All values below are estimates from a machine-learned model of what the named method would give, not calculations or measurements. Some random noise has been added.

ML-HSE06 pair binding energy (neutral charge states, negative if unbound) for the nearest-neighbour pair of substitutional Be on the Si site and substitutional Re in Si: about 0.41 eV.
System: Ga substituting for Si located at the Si(001)/amorphous CaO boundary (remark: an idealized interface; a learned potential made the glass); functional: ML-r2SCAN; bulk-to-interface transfer energy (dopant energy at the best interface site minus that in the semiconductor): -0.10 eV.
[ML-HSE06] The binding energy (drop in energy from two distant neutral defects to one neutral pair) for a pair of adjacent defects in bulk 2H-MoS2 comprising the Si_Mo substitutional defect and a single Ca atom replacing Mo is 0.2 eV.
The predicted interface segregation energy (lowest-energy interface site minus semiconductor bulk site) for TiAl on Ge(111) with one S atom in an interstitial position at the interface (remark: an idealized interface), using ML-r2SCAN, is -1.42 eV.
The ML-r2SCAN prediction for the relaxed work of separation of the Bi(0001)/fluorite-type ThO2(111) interface after the addition of B at a coverage of 2.00 ML (remark: not checked against measurements) is 0.8 J/m².
Evaluating the relaxed work of separation for the Pd(001)/baddeleyite-type HfO2(-111) junction incorporating 2.3e14 N atoms per square centimetre (remark: not checked against measurements) with ML-r2SCAN gives 0.56 J/m2.
In the case of a single Se atom replacing Si at the interface that SiGe(001) forms with Ca (remark: an idealized interface), the dopant segregation energy (positive if the dopant prefers the semiconductor interior to every interface site) from ML-r2SCAN is -2.93 eV.
Here the segregation energy for C substituting for Si at the interface of Si(110) with an overlayer of Ni2Ge (remark: an idealized interface) is given by ML-r2SCAN as 0.0 eV.
The ML-r2SCAN functional places the interface segregation energy (referenced to the dopant inside the semiconductor, negative if the best interface site attracts it) for Zn on the Si sublattice at the interface of Hf3Ge2 on Si(001) (remark: an idealized interface) at about -2.5 eV.
Within ML-HSE06, the pairwise binding energy for the nearest-neighbour pair of an interstitial Ta atom and Ga occupying one Ge site in germanium (remark: all defects neutral) comes to 1.3 eV.
When the Al3Sc(111)/MgF2(110) (rutile structure) interface with C at an areal density of 13.5 nm^-2 (remark: this method failed a lab check: a work of adhesion's change between two substrates) is treated with ML-r2SCAN+rVV10, the relaxed work of separation is 1.1 J/m2.
For a single Si atom replacing Zn in the first coordination shell of a vacant Zn site in zinc-blende ZnTe, the ML-HSE06 pair stabilization energy (energy saved by combining two neutral defects into a neutral complex) is 2.83 eV.
The ML-HSE06 neutral binding energy (referenced to the two isolated neutral defects, positive if pairing is favoured) for a complex of the Si_Se substitutional defect and C at a site normally held by Se at nearest-neighbour separation in monolayer MoSe2 is 0.9 eV.
